Machine-learning estimates, not calculations

1. Pt6Si5 (001) [P2_1/m]/magnesium (0001) [P6_3/mmc]: estimated r²SCAN+rVV10 work of separation 2.61 J m⁻²
2. titanium trialuminide (001) [I4/mmm]/zinc germanium nitride (010) [Pna2_1]: estimated r²SCAN+rVV10 (remark: this method failed a lab check: work of separation) work of separation 3.15 J m⁻²
3. yttrium disilicide (10-11) [P6/mmm]/Y4C5 (100) [Pbam]: estimated r²SCAN+rVV10 work of separation 1.25 J m⁻²
4. aluminum (110) [Fm-3m]/tellurium (10-10) [P3_121]: estimated r²SCAN+rVV10 (remark: this method failed a lab check: work of separation) work of separation 0.94 J m⁻²
5. distrontium germanide (001) [Pnma]/silver aluminum sulfide (110) [I-42d]: estimated r²SCAN+rVV10 work of separation 1.16 J m⁻²
6. F-43m CdS(100) on P4/nmm PbClF(001): estimated r²SCAN+rVV10 work of separation 0.51 J m⁻²
7. silver(III) oxide (010) [Fdd2]/strontium molybdate (001) [I4_1/a]: estimated r²SCAN+rVV10 work of separation 1.16 J m⁻²
8. Pt2Te3 (0001) [R-3m]/YPd3 (110) [Pm-3m]: estimated r²SCAN+rVV10 work of separation 1.73 J m⁻²
9. InGaAs2 (100) [P-4m2] [zincblende (110)]/barium stannate (110) [Pm-3m]: estimated r²SCAN+rVV10 work of separation 1.37 J m⁻²
10. P21/m TiS3(001) on R3c LiNbO3(11-20): estimated r²SCAN+rVV10 work of separation 0.18 J m⁻²
11. iron monoboride (001) [Pnma]/TaRu (101) [P4/mmm]: estimated r²SCAN+rVV10 work of separation 4.23 J m⁻²
12. ScNi2 (100) [Fd-3m]/trimolybdenum silicide (100) [Pm-3n]: estimated r²SCAN+rVV10 work of separation 5.08 J m⁻²